compound	symmetry	method	result
Au(111) contact to ML ZrSe₂	-	ML-r2SCAN+rVV10	unrelaxed work of separation W_sep 0.65 J/m2
samarium manganese oxide SmMnO	P4₂	ML-r2SCAN+rVV10	modulus of rigidity 54 GPa